Every entry in this file is a machine-learned estimate of what the listed functional would return, not a calculated or measured result. Some random noise has been added.

For the carbon-manganese pair ($\mathrm{C_{Si}}$–$\mathrm{Mn_{i}}$) in zinc-blende Si$_{0.5}$Ge$_{0.5}$ (alloy in an ordered configuration), ML-predicted HSE gives the E$_b$ (neutral defects, positive means attraction) as 0.9 eV.
With ML-predicted r²SCAN, the segregation energy (energy change on moving the dopant from inside the semiconductor to its most stable interface site) for the Al-on-Ge substitution at the buried interface of LaSi-covered Ge(100) (remark: an idealized interface) is -0.48 eV.
Turning to the silicon–rhenium complex (Si_P–Re_In) in InP, the ML-predicted HSE association energy (energy released on pairing) for neutral pair from neutral constituents amounts to 0.9 eV.
For interstitial Zn placed at the Ca₂N-on-Si(111) interface (remark: an idealized interface), we find the ML-predicted r²SCAN segregation energy (energy change on moving the dopant from inside the semiconductor to its most stable interface site) to be -1.5 eV.
Here the binding energy Eb (energy released on pairing) for neutral pair from neutral constituents for the tantalum–strontium complex (Taᵢ–Sr_Ge) in α-Ge is given by ML-predicted HSE as about 2.1 eV.
Our ML-predicted r2SCAN+rVV10 estimate of the relaxed separation work (lower of the values for leaving the impurity on the film or on the substrate) for a layer of CuZn(110) on a substrate of N-terminated TaN(0001) (tungsten carbide type) with Cl at a coverage of 0.46 ML sandwiched between them (remark: this method has passed no lab check, and failed one on pairs that react) is about 0.7 J/m².
[ML-predicted r2SCAN+rVV10] The relaxed separation energy per unit area for the Tl(0001)-on-HfO₂(210) (polar orthorhombic hafnia type) interface carrying F at 3.67 monolayer coverage (remark: this method failed a lab check: a work of adhesion's change between two substrates) is 1.61 J/m².
The ML-predicted r²SCAN value of the segregation energy per atom (most stable interface position minus a position inside the semiconductor) for the N_i defect in the interfacial region of Ca₅Ge₃/SiGe(110) (remark: an idealized interface) is about -2.64 eV.
For rutile-structured IrO₂(100) covered first with N at 1/4 monolayer coverage and then with Pt(001) (remark: not checked against measurements), the ML-predicted r²SCAN relaxed work of separation is about 2.0 J/m².
The short answer is that the ML-predicted r²SCAN best-site segregation energy for one Be atom in place of a host Si atom at the buried interface of ErZn₁₂-covered SiGe(110) (remark: an idealized interface) is -0.9 eV.
ML-predicted r²SCAN | Te at a site normally held by Si at the interface of HfSi on SiGe(100) (remark: an idealized interface) | best-site segregation energy (interface minus semiconductor interior) | -2.2 eV
